compound & symmetry & case & theory & remark & result \\
\hline
CaPr2RhO6 & P21/c & - & ML-DFT-r2SCAN & - & mean electron effective mass 11.4 m_e \\
In$_{2}$O$_{3}$(100) (Ia$\bar{3}$) on WSe$_{2}$(0001) (P6$_{3}$/mmc) & - & - & ML-r²SCAN+rVV10 & this method failed a lab check & work of separation 0.53 J/m² \\
I-42d ZnSnP2(101) on P-3m1 HfSe2(0001) & - & - & ML-r²SCAN+rVV10 with HSE06 band edges & - & valence offset (film less substrate) 0.38 eV \\
ScTaGe4 & Amm2 & - & ML-DFT-r2SCAN & - & formation energy -0.36 eV/atom \\
amorphous Ta83La10Si7 oxide & - & - & ML-r²SCAN+rVV10 & a learned potential made the glass & Young's modulus 86 GPa \\
PbSnO$_{3}$–SrHf$_{x}$Ti$_{1-x}$O$_{3}$ (x = 0.75) heterointerface, strained to NdScO$_{3}$ (001) & - & - & an ML model of a dielectric-dependent hybrid + spin-orbit coupling & this method failed a lab check & hole barrier from the first layer into the second 0.84 eV \\
GaPb on an a-ZrO$_{2}$ substrate, with 7 O/nm² at the interface & - & - & ML-DFT-r2SCAN & a learned potential made the glass & unrelaxed work of separation 2.88 J/m² \\
CdZnP$_{4}$ & C222$_{1}$ & - & ML-DFT-r2SCAN & - & static dielectric constant 12.2 \\
PbIn$_{4}$O$_{7}$ & Pmn2$_{1}$ & - & ML-r²SCAN+rVV10 & - & mean lattice thermal conductivity with one isotope of each element at 300 K by the Boltzmann equation in r2SCAN 1.98 W/(m K) \\
TlCu$_{3}$O$_{2}$(1 0 3) slab & I4mm & from the bulk band edges & ML-DFT-HSE06 & - & ionization energy 5.33 eV \\
BiP3O9 & P21/c & - & ML-DFT-r2SCAN & - & electronic permittivity 2.97 \\
Fe2Co3Ni2Te4Pt2 & Cmmm & - & ML-DFT-PBEsol & - & phonon-limited resistivity at 300 K 45.9 μΩ cm \\